Estimated by a model fitted to DFT

## Cc Cu2GeS3(010) deposited on F-43m CdTe(110)
surrogate r²SCAN+rVV10 results
work of separation: 0.36 J/m²

## P21/c Co2Al9(011) on Fm-3m Al(100)
surrogate r²SCAN+rVV10 results
work of separation: 2.29 J/m²

## P6/mmm LaCu2(0001) deposited on I-42d CuPN2(100)
surrogate r²SCAN+rVV10 results
remark: this method failed a lab check: work of separation
work of separation: 3.81 J/m²

## C2/c GdNbO4(110) on Pm-3m CsHgF3(110)
surrogate r²SCAN+rVV10 results
work of separation: 1.05 J/m²

## C2/m Pt3Si(11-1) deposited on R-3c Zr3O(0001)
surrogate r²SCAN+rVV10 results
work of separation: 5.21 J/m²

## Pbcn W2C(010) deposited on P6_3/mmc C(0001)
surrogate r²SCAN+rVV10 results
work of separation: 1.07 J/m²

## Pnma PdGe(111) deposited on Fm-3m DyH2(111)
surrogate r²SCAN+rVV10 results
work of separation: 2.13 J/m²

## Sb(0001) on ZnF2(100) (rutile structure)
surrogate r²SCAN+rVV10 results
remark: this method has passed no lab check, and failed one on pairs that react
work of separation: 0.27 J/m²

## P6/mmm MgB2(0001) deposited on Immm CsS(011)
surrogate r²SCAN+rVV10 results
remark: this method failed a lab check: work of separation
work of separation: 0.58 J/m²

## Pm-3m TiRu(100) deposited on P-3m1 SnS2(0001)
surrogate r²SCAN+rVV10 results
remark: this method failed a lab check: work of separation
work of separation: 4.05 J/m²

## Cmcm ZrGe2(010) on P63/mmc Ru(0001)
surrogate r²SCAN+rVV10 results
work of separation: 4.05 J/m²

## P-4m2 InGaAs2(112) [zincblende (110)] on Cmcm Sr3Sn2O7(100)
surrogate r²SCAN+rVV10 results
work of separation: 0.51 J/m²